Estimated by a model fitted to DFT

monoclinic HfO2, F atom at an interstitial site next to interstitial N | ML-predicted HSE06 | energy lowering upon pairing, F_i(-1) + N_i(-3) → F_i–N_i(-4): -0.1 eV
4H-SiC, strontium substituting for carbon beside boron replacing a silicon atom | estimated HSE06 | association energy for B_Si(-1) + Sr_C(+2) → B_Si–Sr_C(+1): 3.1 eV